Estimated by a model fitted to DFT

According to ML-predicted HSE06, the S–Hf complex (SN–HfSi) in beta-Si₃N₄ (space group P6₃/m, no. 176) (remark: shallow levels aren't counted) has a (1-/2-) double acceptor level above the valence band of 5.32 eV.
According to ML-HSE06, the F–Be complex (FN–BeB) in h-BN (space group P6₃/mmc, no. 194) (remark: shallow levels aren't counted) has a (0/1-) acceptor level above the valence band of 4.19 eV.
According to ML-HSE06, the K–C complex (KZr–CHf) in HfZrO₄ (space group Pc, no. 7) (chemically ordered alloy) (remark: shallow levels aren't counted) has a (1+/1-) transition level above the valence band of 1.19 eV.
According to ML-predicted HSE06, the Si–As complex (SiN–AsN) in alpha-GaN (remark: shallow levels aren't counted) has a (3+/2+) triple donor level above the valence band of 0.19 eV.